Properties predicted by machine learning for known or invented materials:

According to ML-r²SCAN+rVV10 shifted to the HSE06 gap, C3H2CuN7 (space group R3m) has a Vd of 15.5. According to ML-r²SCAN shifted to the HSE06 gap, RbC4O2F2 (space group P2/c) has a Vd of 32.7. According to ML-r²SCAN shifted to the HSE06 gap, Rb2Ta4O11 (space group R-3c) has a Vd of 28.2. At the ML-r²SCAN+rVV10 shifted to the HSE06 gap level, CsI (space group Pm-3m) shows a Vd of 27.4. According to ML-r²SCAN shifted to the HSE06 gap, Tl2PbZnF6 (space group Fm-3m) has a Vd of 27.7. According to ML-r²SCAN+rVV10 shifted to the HSE06 gap, Rb3Ac2CeS6 (space group C2/m) has a Vd of 31.5. According to ML-r²SCAN+rVV10 shifted to the HSE06 gap, C10H10F2N2Pd2 (space group P21) has a Vd of 14.3. According to ML-r²SCAN shifted to the HSE06 gap, Zn2ThO4 (space group Pbam) has a Vd of 34.9. At the ML-r²SCAN+rVV10 shifted to the HSE06 gap level, Mg2SnS2I4O16 (space group Immm) shows a Vd of 27.0. At the ML-r²SCAN+rVV10 shifted to the HSE06 gap level, C18H14As4 (space group P-1) shows a Vd of 14.8. At the ML-r²SCAN shifted to the HSE06 gap level, K3BiP3O9N (space group P213) shows a Vd of 42.0. According to ML-r²SCAN+rVV10 shifted to the HSE06 gap, C7H14FN10O6Sm (space group P-1) has a Vd of 39.8. At the ML-r²SCAN shifted to the HSE06 gap+SOC level, Tl3AtBr2 (space group P-3m1) shows a Vd of 6.9. According to ML-r²SCAN+U shifted to the HSE06 gap, Cs2KUCl6 (space group Fm-3m) has a Vd of 19.0. According to ML-r²SCAN shifted to the HSE06 gap, BaTiV2O8 (space group P-1) has a Vd of 20.1. According to ML-r²SCAN+rVV10 shifted to the HSE06 gap, CH3O3PPb (space group R-3) has a Vd of 38.0. At the ML-r²SCAN+U shifted to the HSE06 gap level, Tl2CdNiCl6 (space group Fm-3m) shows a Vd of 22.5. At the ML-r²SCAN with independent particles and G0W0's gap level, AlV3Rh2O12 (space group C2/m) shows a Vd of 12.2. At the ML-r²SCAN+rVV10 shifted to the HSE06 gap level, COSF2 (space group P21/c) shows a Vd of 33.9. According to ML-r²SCAN shifted to the HSE06 gap, Pm2Ti2O7 (space group P21) has a Vd of 28.6. According to ML-r²SCAN shifted to the HSE06 gap, Na2MgGeO4 (space group Pmn21) has a Vd of 46.7. At the ML-r²SCAN shifted to the HSE06 gap level, CsSiNH4F14 (space group P21) shows a Vd of 87. At the ML-r²SCAN shifted to the HSE06 gap level, LiBC3IF9 (space group P213) shows a Vd of 54.8. According to ML-r²SCAN shifted to the HSE06 gap, CuCd(SO4)2 (space group P21/c) has a Vd of 40.5. According to ML-r²SCAN shifted to the HSE06 gap, Cs2Pu3O8(SbO3)2 (space group P-1) has a Vd of 12.8. At the ML-r²SCAN shifted to the HSE06 gap level, SrCaAlF7 (space group P2/c) shows a Vd of 118. At the ML-r²SCAN+U+rVV10 shifted to the HSE06 gap level, Fr9Rb3V4Se24 (space group P-1) shows a Vd of 6.28. At the ML-r²SCAN shifted to the HSE06 gap level, BaInHO2 (space group P3221) shows a Vd of 21.0. According to ML-r²SCAN+rVV10 shifted to the HSE06 gap, LiSn2InBr6 (space group R3) has a Vd of 9.4. At the ML-r²SCAN shifted to the HSE06 gap level, Rb2MgHgCl6 (space group P1) shows a Vd of 27.9. At the ML-r²SCAN+rVV10 shifted to the HSE06 gap level, K2Li2ThS4 (space group C2/m) shows a Vd of 17.0. According to ML-r²SCAN+rVV10 shifted to the HSE06 gap, C7Cu6N6O6 (space group P-1) has a Vd of 7.8.